Estimated by a model fitted to DFT

Formula & Method & Remark & Work of separation [J/m²] \\
\hline
vanadium(110) in contact with molybdenum dioxide (−101) & ML-estimated r²SCAN+rVV10 & this method has passed no lab check, and failed one on pairs that react & 4.6 \\
F-43m CdSe(100) on P63cm YInO3(10-10) & ML-estimated r²SCAN+rVV10 & - & 1.1 \\
chromium aluminum carbide (0001) on barium orthovanadate (0001) & ML-estimated r²SCAN+rVV10 & this method failed a lab check: work of separation & 0.5 \\
pentamolybdenum trisilicide (100) on silica(001) [P4_12_12] & ML-estimated r²SCAN+rVV10 & this method failed a lab check: work of separation & 2.4 \\
zirconium silicate (110) on strontium selenide (100) & ML-estimated r²SCAN+rVV10 & - & 0.5 \\
hafnium monosilicide (110) on LuIr2(100) & ML-estimated r²SCAN+rVV10 & - & 4 \\
YIr2(111) on praseodymium bromide (10-10) & ML-estimated r²SCAN+rVV10 & this method failed a lab check: work of separation & 1 \\
FeAl3Si2(001) on niobium(110) & ML-estimated r²SCAN+rVV10 & - & 4 \\
Fm-3m PbSe(100) on Fm-3m RbBr(100) & ML-estimated r²SCAN+rVV10 & - & 0.2 \\
dititanium carbide (100) on titanium(0001) & ML-estimated r²SCAN+rVV10 & - & 3.8 \\
iridium oxide (100) on SrSi6N8(010) & ML-estimated r²SCAN+rVV10 & this method failed a lab check: work of separation & 2.5 \\
nickel(100) on triiron aluminide (111) & ML-estimated r²SCAN+rVV10 & - & 4.3 \\